amorphous SiO₂–BaO–B₂O₃–Y₂O₃ (79.4 mol% SiO₂, 14.8 mol% BaO, 3.7 mol% B₂O₃, 2.1 mol% Y₂O₃) by ML-r2SCAN+rVV10 (remark: a learned potential made the glass) -> mass per unit volume 2.9 g/cm³
a-Ge0.63W0.2Ta0.11Bi0.06O2.225 by ML-r2SCAN+rVV10 (remark: a learned potential made the glass) -> mass per unit volume 4.8 g/cm³
a-Si0.48Nb0.29Ba0.23O1.915 by ML-r2SCAN+rVV10 (remark: a learned potential made the glass) -> mass per unit volume 3.8 g/cm³
a-Zr0.43Al0.33Hf0.24O1.835 by ML-r2SCAN+rVV10 (remark: a learned potential made the glass) -> mass per unit volume 5.9 g/cm³
a-B54Pd10Ti14Zr22 by ML-r2SCAN (remark: a learned potential made the glass) -> mass per unit volume 6.1 g/cm³
a-Si0.8Al0.14B0.06OxNy (N/(N+O) = 0.47) by ML-r2SCAN+rVV10 (remark: a learned potential made the glass) -> mass per unit volume 2.7 g/cm³
a-La0.36Zr0.35Hf0.29OxNy (N/(N+O) = 0.13) by ML-r2SCAN+rVV10 (remark: a learned potential made the glass) -> mass per unit volume 6.9 g/cm³
a-As36Ge32Se6Te26 by ML-r2SCAN+rVV10 (remark: a learned potential made the glass) -> mass per unit volume 5.1 g/cm³
a-S38Sb22Te40 by ML-r2SCAN+rVV10 (remark: a learned potential made the glass) -> mass per unit volume 4.8 g/cm³
a-Si0.67Al0.33OxNy (N/(N+O) = 0.8) by ML-r2SCAN+rVV10 (remark: a learned potential made the glass) -> mass per unit volume 3.0 g/cm³
a-Mg0.64In0.19Hf0.12Sn0.05O1.265 by ML-r2SCAN+rVV10 (remark: a learned potential made the glass) -> mass per unit volume 5.2 g/cm³
a-As12Ge56Se32 by ML-r2SCAN+rVV10 (remark: a learned potential made the glass) -> mass per unit volume 4.9 g/cm³
amorphous B23Fe67Si10 alloy by ML-r2SCAN (remark: a learned potential made the glass) -> mass per unit volume 6.9 g/cm³
a-Si0.82B0.09Al0.09O1.91 by ML-r2SCAN+rVV10 (remark: a learned potential made the glass) -> mass per unit volume 2.2 g/cm³
a-Zr0.81Ta0.1Si0.09O2.05 by ML-r2SCAN+rVV10 (remark: a learned potential made the glass) -> mass per unit volume 5.5 g/cm³
a-Si0.68B0.27Zr0.05OxNy (N/(N+O) = 0.22) by ML-r2SCAN+rVV10 (remark: a learned potential made the glass) -> mass per unit volume 2.4 g/cm³
a-As8Se50Si22Te20 by ML-r2SCAN+rVV10 (remark: a learned potential made the glass) -> mass per unit volume 4.0 g/cm³
amorphous HfO₂–Ta₂O₅–ZrO₂ (67.9 mol% HfO₂, 23.5 mol% Ta₂O₅, 8.6 mol% ZrO₂) by ML-r2SCAN+rVV10 (remark: a learned potential made the glass) -> mass per unit volume 8.6 g/cm³
a-Si0.61B0.29Ti0.1O1.855 by ML-r2SCAN+rVV10 (remark: a learned potential made the glass) -> mass per unit volume 2.2 g/cm³
a-Te0.46Pb0.36Al0.12Bi0.06O1.55 by ML-r2SCAN+rVV10 (remark: a learned potential made the glass) -> mass per unit volume 6.5 g/cm³
amorphous Mg8Ge13Se79 by ML-r2SCAN+rVV10 (remark: a learned potential made the glass) -> mass per unit volume 4.2 g/cm³
amorphous Hf74Si26 oxynitride with 50% N by ML-r2SCAN+rVV10 (remark: a learned potential made the glass) -> mass per unit volume 8.4 g/cm³
a-Ge42Sb18Si40 by ML-r2SCAN+rVV10 (remark: a learned potential made the glass) -> mass per unit volume 4.7 g/cm³
a-Ba0.46La0.3Si0.24O1.39 by ML-r2SCAN+rVV10 (remark: a learned potential made the glass) -> mass per unit volume 5.2 g/cm³
a-S72Te28 by ML-r2SCAN+rVV10 (remark: a learned potential made the glass) -> mass per unit volume 3.3 g/cm³
a-Ca0.69Si0.18In0.13O1.245 by ML-r2SCAN+rVV10 (remark: a learned potential made the glass) -> mass per unit volume 3.5 g/cm³
amorphous Sr56B44 oxide by ML-r2SCAN+rVV10 (remark: a learned potential made the glass) -> mass per unit volume 3.8 g/cm³
amorphous Fe69Hf13Ti9Si9 by ML-r2SCAN (remark: a learned potential made the glass) -> mass per unit volume 8.4 g/cm³
amorphous Al38La32Sc30 oxide by ML-r2SCAN+rVV10 (remark: a learned potential made the glass) -> mass per unit volume 4.6 g/cm³
amorphous W66Ta23Si11 oxide by ML-r2SCAN+rVV10 (remark: a learned potential made the glass) -> mass per unit volume 5.4 g/cm³
a-In23Se66Te11 by ML-r2SCAN+rVV10 (remark: a learned potential made the glass) -> mass per unit volume 5.2 g/cm³
amorphous Zr0.7Cu0.3 alloy by ML-r2SCAN (remark: a learned potential made the glass) -> mass per unit volume 7.0 g/cm³